Calculated results with some random noise added

BN, Br interstitial with charge -1, zinc-blende by approximate HSE06 → diffusion barrier (in all three dimensions) 3.78 eV
TaC (Fm-3m), B_C with a neighbouring V_C, rock-salt by approximate r2SCAN → activation energy for migration (in all three dimensions) 4.17 eV
Sc2O3, P on interstitial sites in charge state +5, bixbyite by approximate HSE06 (remark: r2SCAN's barrier changed by -0.66 eV from the smaller supercell to the larger, so it may not be converged in the cell's size) → diffusion barrier (in all three dimensions) 1.99 eV
In2O3, interstitial Na carrying total charge +1, bixbyite by approximate r2SCAN → long-range migration barrier (in all three dimensions) 1.66 eV